Surrogate-model predictions

Calculations on Y replacing Hf adjacent to B replacing Hf in monoclinic HfO2 with estimated HSE yield a pairing energy (B_{Hf}⁻² + Y_{Hf}⁻¹ -> (B_{Hf}–Y_{Hf})⁻³, positive means attraction) of -0.09 eV.

Calculations on Ba on Ga's site next to Si on Ga's site in β-Ga2O3 [C2/m] with ML-predicted HSE (remark: shallow levels aren't counted) yield a (+2/+1) double donor level above the valence band of 0.68 eV.

With surrogate HSE, we obtain for diffusion of Si-site Hf via Si vacancies in 3C-SiC [F-43m] (1- charge state) a migration barrier of 4.16 eV.

Calculations on Ca on Al's site next to Ta on Al's site in α-Al2O3 [R-3c] with surrogate HSE (remark: shallow levels aren't counted) yield a (+2/+1) double donor level below the conduction band of 7.8 eV.

Calculations on Ti on Ga's site next to a vacancy of P in zinc-blende GaP [F-43m] with estimated HSE (remark: shallow levels aren't counted) yield a (+2/+1) double donor level above the valence band of 0.49 eV.

With surrogate HSE, we obtain for Mo replacing W adjacent to Ga replacing S in tungstenite (WS2) [P63/mmc] a pairing energy (Ga_{S}⁰ + Mo_{W}⁰ -> (Ga_{S}–Mo_{W})⁰, positive means attraction) of 0.18 eV.

Calculations on the C interstitial adjacent to In replacing Ga in wurtzite GaN [P63mc] with surrogate HSE yield a pairing energy (In_{Ga}⁰ + C_{i}⁻¹ -> (In_{Ga}–C_{i})⁻¹, positive means attraction) of 0.07 eV.

Calculations on diffusion of interstitial W in bulk 2H-MoS2 [P63/mmc] (4+ charge state) with ML-estimated r²SCAN yield a migration barrier of 1.46 eV.

Calculations on Ta replacing Zr adjacent to Be replacing Zr in monoclinic ZrO2 with surrogate HSE yield a pairing energy (Be_{Zr}⁰ + Ta_{Zr}⁺¹ -> (Be_{Zr}–Ta_{Zr})⁺¹, positive means attraction) of 0.25 eV.

Calculations on Ti replacing Al adjacent to Hf replacing La in rhombohedral LaAlO3 with ML-HSE yield a pairing energy (Hf_{La}⁺¹ + Ti_{Al}⁺¹ -> (Hf_{La}–Ti_{Al})⁺², positive means attraction) of 0.05 eV.

Calculations on Sr replacing Si adjacent to N replacing O in zircon (ZrSiO4) with ML-estimated HSE (remark: shallow levels aren't counted) yield a (+1/0) donor level above the valence band of 2.4 eV.

With ML-HSE, we obtain for Ga on Al's site next to Lu on Al's site in wurtzite AlN [P63mc] (remark: shallow levels aren't counted) a (+1/0) donor level above the valence band of 0.05 eV.

With ML-HSE, we obtain for the N interstitial adjacent to Zn on a lattice site in diamond cubic Si [Fd-3m] (remark: shallow levels aren't counted) a (0/−1) acceptor level above the valence band of 0.48 eV.

With ML-predicted HSE, we obtain for P on Be's site next to a vacancy of Be in wurtzite BeO [P63mc] (remark: shallow levels aren't counted) a (+1/−1) transition level above the valence band of 4.41 eV.

Calculations on the Cr interstitial adjacent to Fe replacing Zn in zincite (ZnO) with estimated HSE yield a pairing energy (Fe_{Zn}⁺¹ + Cr_{i}⁺² -> (Fe_{Zn}–Cr_{i})⁺³, positive means attraction) of -0.72 eV.

Calculations on Mg replacing Hf adjacent to Ag replacing Zr in ordered Hf0.5Zr0.5O2 [Pc] (modeled as an ordered alloy) with surrogate HSE (remark: shallow levels aren't counted) yield a (−3/−4) transition level above the valence band of 2.09 eV.

Calculations on Hf replacing Sn adjacent to As replacing O in rutile SnO2 [P42/mnm] with surrogate HSE yield a pairing energy (neutral defects, positive means attraction) of 0.02 eV.

Calculations on W replacing Zn adjacent to Sn replacing Zn in zinc-blende ZnS with surrogate HSE (remark: shallow levels aren't counted) yield a (−1/−2) double acceptor level above the valence band of 3.26 eV.

Calculations on N on Si's site next to Te on N's site in β-Si3N4 [P63/m] with surrogate HSE yield a pairing energy (N_{Si}⁻¹ + Te_{N}⁺¹ -> (N_{Si}–Te_{N})⁰, positive means attraction) of 3.5 eV.

With estimated HSE, we obtain for Y migration by the interstitial mechanism in MgO [Fm-3m] (rock-salt, charge +3) a migration barrier of 3.05 eV.

Calculations on B on C's site next to interstitial O in C [Fd-3m] with ML-predicted HSE (remark: shallow levels aren't counted) yield a (−1/−3) transition level above the valence band of 5.12 eV.

Calculations on interstitial Cu next to interstitial Na in alpha-quartz SiO2 [P3221] with ML-estimated HSE (remark: shallow levels aren't counted) yield a (+3/+2) triple donor level above the valence band of 0.91 eV.